Neural-network predictions for known or invented materials (not calculations).

At the ML-HSE06 level, LiSrAsS3 (Cc, No. 9) shows a predicted bandgap of 2.77 eV.
At the ML-HSE06 level, RuPdSb6 (C2/m) shows a predicted bandgap of 0.00 eV.
According to ML-HSE06, C13H12BF2N3 (P-1) has a predicted bandgap of 2.69 eV.
According to ML-HSE06, Ca2V2O4(SeO3)3 (P21/c, No. 14) has a predicted bandgap of 3.98 eV.
According to ML-HSE06, PtSnTe (Pca21, No. 29) has a predicted bandgap of 0.11 eV.
According to ML-HSE06, Sr2BiZrO6 (P21/c, No. 14) has a predicted bandgap of 0.00 eV.
According to ML-HSE06+D3, YGaTe3 (Cmc21) has a predicted bandgap of 1.05 eV.
According to ML-HSE06, V3TeBr4Cl3 (Cm) has a predicted bandgap of 1.74 eV.
According to ML-HSE06, Zr6MoBi2 (P-62m, No. 189) has a predicted bandgap of 0.00 eV.
At the ML-HSE06 level, Na2HgGeO4 (I-4) shows a predicted bandgap of 2.76 eV.
At the ML-HSE06 level, Ge2NbO6 (C2/c, No. 15) shows a predicted bandgap of 1.86 eV.
According to ML-HSE06, HoNi3Be2 (P6/mmm) (remark: 4f levels left out) has a predicted bandgap of 0.00 eV.
At the ML-QSGW level, ZnCdSbAs3 (Pban) shows a predicted bandgap of 0.70 eV.
According to ML-DD-r2SCANH with spin-orbit coupling, LiSr3AlP2Se2 (P2/m, No. 10) has a predicted bandgap of 2.26 eV.
According to ML-HSE06, SrYGaS4 (P21/m, No. 11) has a predicted bandgap of 2.52 eV.
At the ML-HSE06 level, CeMgSn2 (P-3, No. 147) shows a predicted bandgap of 0.00 eV.
According to ML-HSE06, ScS2 (P42/nmc, No. 137) has a predicted bandgap of 0.04 eV.
According to ML-HSE06, trizinc diarsenate (Zn3(AsO4)2) (C2/c, No. 15) has a predicted bandgap of 4.47 eV.
According to ML-HSE06, VGe7Te2Au6S10 (P21/m) has a predicted bandgap of 0.42 eV.
At the ML-HSE06 level, ordered Cs0.25K0.75S (Pmm2, No. 25) shows a predicted bandgap of 2.55 eV.
According to ML-HSE06, SnH10C15BrN3F6 (P-1, No. 2) has a predicted bandgap of 3.00 eV.
At the ML-G0W0 with spin-orbit coupling level, Ba2La3Ti3TaO15 (P3c1, No. 158) shows a predicted bandgap of 4.76 eV.
According to ML-HSE06+D3, Ag2CaBiI (R-3m, No. 166) has a predicted bandgap of 0.38 eV.
At the ML-HSEsol level, Cu2CdSiTe2Se2 (Fmm2, No. 42) shows a predicted bandgap of 1.19 eV.
According to ML-HSE06, MnTi3N4 (P4/mmm) has a predicted bandgap of 0.00 eV.
According to ML-HSE06, Na2ZnSnF8 (P312) has a predicted bandgap of 6.77 eV.
At the ML-HSE06 level, Cd7Co3Bi2MoAs15Se3 (P1) shows a predicted bandgap of 0.30 eV.
According to ML-HSE06, Dy4Si3S12 (P21/c, No. 14) (remark: 4f levels left out) has a predicted bandgap of 3.34 eV.
According to ML-HSE06, AlCrGeO6 (P42nm, No. 102) has a predicted bandgap of 1.22 eV.
According to ML-HSE06, Cs3AlGa2Po6 (R-3m, No. 166) has a predicted bandgap of 0.73 eV.
According to ML-HSE06, YMg2MnH8 (P-3m1) has a predicted bandgap of 2.18 eV.
At the ML-HSE06 level, Sr4Zr3O10 (Pbca, No. 61) shows a predicted bandgap of 5.30 eV.